Formula & Theory & Remark & Result \\
\hline
tetragonal Sn (110)/trigonal Ge$_{2}$Sb$_{2}$Te$_{5}$ (0001) & ML-r2SCAN+rVV10 with HSE06 band edges & this method failed a lab check & Schottky barrier to the conduction band 0.10 eV \\
LaPd5 on Si(111), with segregated H & ML-r2SCAN meta-GGA & - & γ$_{int}$ -1.03 J m⁻² \\